Properties predicted by machine learning for possibly hypothetical materials (not calculations)

Calculations on the (2-10) Mg3 N16 Sc12 Ta1 surface in P1 with ML-r²SCAN yield an E_ad of N using r²SCAN of 0.38 eV.